Estimated by a model fitted to DFT

Task: estimate the surrogate r2SCAN+rVV10 result for half-Heusler LiZnN(110) on top of ferroelectric orthorhombic ZrO2(100).
Answer: work of separation 1.32 J/m²